Approximate values: calculated results with some random noise added.

The entry for diffusion of interstitial B in rock salt magnesium oxide (3+ charge state) records the approximate HSE06 migration barrier (in all three dimensions) as 2.57 eV.
The short answer is that the approximate HSE06 migration barrier (in all three dimensions) for N migration by the vacancy mechanism in ZrSiO4 (I41/amd, zircon-type, on O's site, paired with a vacancy of O, charge -1) (remark: At the highest saddle the closed shell isn't the lowest electronic state) is about 4.12 eV.
In the case of diffusion of interstitial H in bixbyite indium oxide (1+ charge state), the migration barrier (in all three dimensions) from approximate HSE06 is about 1.25 eV.
When diffusion of interstitial Sn in orthorhombic yttrium fluoride (neutral charge state) is treated with approximate HSE06, the migration barrier (along [0 1 0]) is 0.42 eV.
Estimated migration barrier (along [0 0 1]) for diffusion of the Ta_Hf-V_Hf complex in monoclinic hafnium oxide (3- charge state) (approximate r2SCAN): about 3.71 eV.
The migration barrier (in all three dimensions) for O migration by the interstitial mechanism in Si (Fd-3m, diamond-cubic, charge 0) (remark: At the highest saddle the closed shell isn't the lowest electronic state), according to approximate HSE06, is 2.81 eV.
The approximate HSE06 data give the migration barrier (in all three dimensions) for diffusion of the Hf_In-V_In complex in bixbyite indium oxide (2- charge state) as about 3.2 eV.
For diffusion of interstitial Ti in rhombohedral lithium tantalate (4+ charge state), the approximate r2SCAN migration barrier (in all three dimensions) is about 4.05 eV.
For a system consisting of diffusion of the S_C-V_C complex in diamond-cubic carbon (neutral charge state) (remark: The program warned of excitonic_instability at the lowest form or on the highest hop, so an electronic state may not be the lowest), the approximate r2SCAN migration barrier (in all three dimensions) is about 7.87 eV.
We consider diffusion of interstitial Au in anatase titanium dioxide (3+ charge state), for which the approximate r2SCAN migration barrier (in all three dimensions) is about 1.25 eV.
Density functional theory with approximate r2SCAN puts the migration barrier (in all three dimensions) for W migration by the interstitial mechanism in Si (Fd-3m, diamond-cubic, charge 0) (remark: At the highest saddle the closed shell isn't the lowest electronic state; If the spin changes on the way, to 2 unpaired electrons, the barrier in r2SCAN could be as low as 2.33 eV; If the spin changes on the way, to 2 unpaired electrons, the barrier in HSE06 could be as low as 2.27 eV; If the spin changes on the way, to 4 unpaired electrons, the barrier in r2SCAN in the smaller cell could be as low as 2.49 eV) at about 3.0 eV.
The approximate HSE06 result for the migration barrier (along [0 0 1]) of diffusion of interstitial B in polar orthorhombic hafnium oxide (3+ charge state) is 0.58 eV.
